Surrogate-model predictions

ML-estimated r2SCAN+rVV10 predicts that Zr2Se(110) deposited on hexagonal CdS(11-20) (remark: this method failed a lab check: work of separation) has an ideal work of separation (W_sep) of 2.16 J/m². ML-estimated r2SCAN+rVV10 predicts that hexagonal CdSe(10-10) deposited on KI(100) has an ideal work of separation (W_sep) of 0.25 J/m². ML-estimated r2SCAN+rVV10 predicts that P-62m Pt2Ge(10-11) on P4/mmm CoPt(100) has an ideal work of separation (W_sep) of 3.66 J/m². ML-estimated r2SCAN+rVV10 predicts that P4/mmm CuAu(110) on Fm-3m GeTe(100) (remark: this method failed a lab check: work of separation) has an ideal work of separation (W_sep) of 1.43 J/m².